- amorphous Y58Si42 oxynitride with 40% N: ML-DFT-r2SCAN (remark: a learned potential made the glass) estimated Eg including tail states 3.24 eV
- junction between InGaP (In fraction 0.5) and AlAsP (P fraction 0.6875), pseudomorphic on GaAs(001): ML-HSE06 with spin–orbit coupling (remark: this method failed a lab check) electron barrier from In0.5Ga0.5P into AlAs0.3125P0.6875 -0.36 eV
- Hf4MgLa8O20 (space group Pm): ML-DFT-HSE06 estimated E_gap 1.59 eV
- VAl2Li3O6 (space group C2/m): ML-r2SCAN+U and HSE06 ε_inf 3.32